Surrogate-model predictions

ML-estimated HSE06 predicts that one Cu atom in an interstitial position adjacent to the Hf monovacancy in monoclinic HfO2 (remark: shallow levels aren't counted) has a thermodynamic charge transition level (-1/-2) from the valence band of 1.9 eV.